Within ML-r2SCAN, amorphous Y$_{0.72}$Zn$_{0.28}$O$_{1.36}$ (remark: a learned potential made the glass) is found to have a static relative permittivity of 17.6.
amorphous Ti$_{0.55}$Hf$_{0.3}$Y$_{0.15}$O$_{1.925}$ was studied in ML-r2SCAN (remark: a learned potential made the glass), where its static relative permittivity equals 24.4.
Within ML-r2SCAN, amorphous Zn$_{0.48}$In$_{0.29}$Ga$_{0.23}$O$_{1.26}$ (remark: a learned potential made the glass) is found to have a static relative permittivity of 13.6.
amorphous In$_{31}$S$_{69}$ was studied in ML-r2SCAN (remark: a learned potential made the glass), where its static relative permittivity equals 14.4.
Within ML-r2SCAN, amorphous In$_{0.67}$Si$_{0.33}$O$_{1.665}$ (remark: a learned potential made the glass) is found to have a static relative permittivity of 11.7.
amorphous Si$_{0.83}$Mg$_{0.17}$O$_{1.83}$ was studied in ML-r2SCAN (remark: a learned potential made the glass), where its static relative permittivity equals 4.66.
amorphous As$_{25}$Ge$_{29}$Sb$_{19}$Te$_{27}$ was studied in ML-r2SCAN (remark: a learned potential made the glass), where its static relative permittivity equals 30.2.
amorphous Al$_{0.52}$Hf$_{0.41}$Y$_{0.07}$O$_{1.705}$ was studied in ML-r2SCAN (remark: a learned potential made the glass), where its static relative permittivity equals 13.7.